Estimates for ideal, clean interfaces

{"formula": "orthorhombic ZrTe₅(010) grown on rhombohedral Sr₂NBr(0001)", "xc": "ML-predicted r2SCAN+rVV10", "remark": "this method failed a lab check: work of separation", "work of interfacial separation [J/m2]": 0.42}
{"formula": "P213 PdGa(110) on R-3m BaTiF6(10-10)", "xc": "ML-predicted r2SCAN+rVV10", "remark": "this method failed a lab check: work of separation", "work of interfacial separation [J/m2]": 0.3}
{"formula": "Pm-3m LuPd(110) on Pnnm FeP2(001)", "xc": "ML-predicted r2SCAN+rVV10", "remark": "this method failed a lab check: work of separation", "work of interfacial separation [J/m2]": 3.32}
{"formula": "orthorhombic Sr₃P₄(100) grown on cubic BaZrO₃(100)", "xc": "ML-predicted r2SCAN+rVV10", "work of interfacial separation [J/m2]": 0.77}
{"formula": "cubic LaRh₂(110) grown on cubic PdCu₃(110)", "xc": "ML-predicted r2SCAN+rVV10", "work of interfacial separation [J/m2]": 3.79}
{"formula": "C15 YRh₂(110) grown on orthorhombic Rb₂PtS₂(001)", "xc": "ML-predicted r2SCAN+rVV10", "remark": "this method failed a lab check: work of separation", "work of interfacial separation [J/m2]": 1.23}
{"formula": "cubic Cs₂PtCl₆(110) grown on rhombohedral IrF₃(101̄4)", "xc": "ML-predicted r2SCAN+rVV10", "work of interfacial separation [J/m2]": 1.01}
{"formula": "monoclinic BaBiO₃(101̄) grown on cubic BaF₂(110)", "xc": "ML-predicted r2SCAN+rVV10", "work of interfacial separation [J/m2]": 0.75}
{"formula": "P63/mmc Mo2GaC(0001) on Cmcm HfTe5(021)", "xc": "ML-predicted r2SCAN+rVV10", "work of interfacial separation [J/m2]": 2.35}
{"formula": "L12 Ni₃Si(111) grown on orthorhombic TiGe₂(010)", "xc": "ML-predicted r2SCAN+rVV10", "work of interfacial separation [J/m2]": 3.25}
{"formula": "monoclinic Ta₂Te₃(201̄) grown on rutile RuO₂(100)", "xc": "ML-predicted r2SCAN+rVV10", "work of interfacial separation [J/m2]": 0.32}
{"formula": "tetragonal TiAl₃(101) grown on orthorhombic Si₂N₂O(100)", "xc": "ML-predicted r2SCAN+rVV10", "remark": "this method failed a lab check: work of separation", "work of interfacial separation [J/m2]": 3.06}
{"formula": "cubic HfW₂(110) grown on orthorhombic BaPd(010)", "xc": "ML-predicted r2SCAN+rVV10", "work of interfacial separation [J/m2]": 2.33}
{"formula": "cubic Fe(110) grown on 4H SiC(0001)A", "xc": "ML-predicted r2SCAN+rVV10", "remark": "this method failed a lab check: work of separation", "work of interfacial separation [J/m2]": 4.43}
{"formula": "cubic Ag₂O(110) grown on tetragonal InGaAs₂(100) [zincblende (110)]", "xc": "ML-predicted r2SCAN+rVV10", "work of interfacial separation [J/m2]": 1.37}
{"formula": "interface between Pd(111) and B-ended aluminium diboride-type AlB₂(0001)", "xc": "ML-predicted r2SCAN+rVV10", "remark": "this method has passed no lab check, and failed one on pairs that react", "work of separation (WoS) [J/m2]": 3.45}